Machine-learning estimates, not calculations

* orthorhombic CrB4(001) grown on orthorhombic Ta3N5(001): ML-estimated r2SCAN+rVV10 (remark: this method failed a lab check: work of separation) work of interfacial separation 2.29 J m⁻²
* P4/mmm BaNb7O9(001) on P4/nmm LaCuOSe(100): ML-estimated r2SCAN+rVV10 (remark: this method failed a lab check: work of separation) work of interfacial separation 1.38 J m⁻²
* tetragonal PdHg(110) grown on cubic HoTl(110): ML-estimated r2SCAN+rVV10 work of interfacial separation 2.16 J m⁻²
* I-4 Ni3P(110) on P-3m1 BaMg2P2(0001): ML-estimated r2SCAN+rVV10 (remark: this method failed a lab check: work of separation) work of interfacial separation 1.46 J m⁻²
* cubic HfO2(110) grown on orthorhombic LaYO3(100): ML-estimated r2SCAN+rVV10 work of interfacial separation 2.32 J m⁻²
* P4/mmm TiAlN2(001) [rock salt (100)] on P-3m1 Ge2As2Te5(0001): ML-estimated r2SCAN+rVV10 (remark: this method failed a lab check: work of separation) work of interfacial separation 1.13 J m⁻²
* tetragonal Nb5Se4(110) grown on trigonal TiS2(0001): ML-estimated r2SCAN+rVV10 (remark: this method failed a lab check: work of separation) work of interfacial separation 0.77 J m⁻²
* cubic Cr3Si(100) grown on trigonal Te(10-10): ML-estimated r2SCAN+rVV10 (remark: this method failed a lab check: work of separation) work of interfacial separation 2.48 J m⁻²
* P21/m HfS3(001) on Pnnm RuP2(010): ML-estimated r2SCAN+rVV10 work of interfacial separation 0.4 J m⁻²
* hexagonal ZrNi3(0001) grown on hexagonal Ta2AlC(0001): ML-estimated r2SCAN+rVV10 work of interfacial separation 5.02 J m⁻²
* cubic Ag(100) grown on orthorhombic CoB(001): ML-estimated r2SCAN+rVV10 work of interfacial separation 2.55 J m⁻²
* cubic TiW(110) [bcc (110)] grown on tetragonal Zr5Te4(100): ML-estimated r2SCAN+rVV10 work of interfacial separation 1.74 J m⁻²
* tetragonal NbIr(100) grown on cubic Cu3Au(100): ML-estimated r2SCAN+rVV10 work of interfacial separation 3.94 J m⁻²
* Cmce CoGe2(111) on Pm-3m MgAu(110): ML-estimated r2SCAN+rVV10 work of interfacial separation 1.8 J m⁻²
* cubic Yb(111) grown on monoclinic Bi2Ti4O11(201): ML-estimated r2SCAN+rVV10 (remark: this method failed a lab check: work of separation) work of interfacial separation 2.36 J m⁻²
* Pnma ZrPtGe(100) on Fm-3m YP(100): ML-estimated r2SCAN+rVV10 work of interfacial separation 2.29 J m⁻²